A fitted model's guesses (not calculations):

formula & space group & case & theory & remark & result \\
\hline
LiRh₆N₆H₄O₂ homobilayer & - & - & ML-r2SCAN+rVV10 & this method failed a lab check & interfacial work of separation 0.537 J/m^2 \\
Pd3Cu & I4/mmm & (103) surface & ML-r2SCAN meta-GGA & - & energy of oxygen adsorption with the regularized-restored SCAN (r²SCAN) functional 0.93 eV \\